Surrogate-model predictions

## AgAlSe$_{2}$ (101) on top of TiNiSn (110)
ML-r²SCAN+rVV10 results
work of separation per unit area: 1.58 J/m²

## Ru$_{2}$Si (100) on top of Cu$_{2}$HgSiS$_{4}$ (010)
ML-r²SCAN+rVV10 results
remark: this method failed a lab check: work of separation
work of separation per unit area: 2.04 J/m²

## Ru$_{4}$Si$_{3}$ (001) on top of GdNbO$_{4}$ (110)
ML-r²SCAN+rVV10 results
remark: this method failed a lab check: work of separation
work of separation per unit area: 1.24 J/m²

## Be(0001) on Ti-ended Ti2SnC(0001) (211 MAX structure)
ML-r²SCAN+rVV10 results
remark: this method has passed no lab check, and failed one on pairs that react
interface separation energy: 4.22 J/m²